{"compound": "VZn2Cu7Si2Te3S9", "space_group": "P21/c", "system": "at T = 300 K", "method": "ML-r2SCAN+rVV10", "lattice thermal conductivity at a grain size of 100 nm [W/mK]": 1.28}
{"compound": "Sn3Al2MoO9", "space_group": "C2/c", "system": "at 300 K", "method": "ML-r2SCAN", "lattice thermal conductivity at a grain size of 100 nm [W/mK]": 1.67}
{"compound": "K2AuSb", "space_group": "Cmcm", "system": "at 300 K", "method": "ML-r2SCAN+rVV10", "lattice thermal conductivity at a grain size of 100 nm [W/mK]": 0.60}
{"compound": "La2Mn2O3Se2", "space_group": "I4/mmm", "system": "at T = 300 K", "method": "ML-r2SCAN", "lattice thermal conductivity at a grain size of 100 nm [W/mK]": 2.08}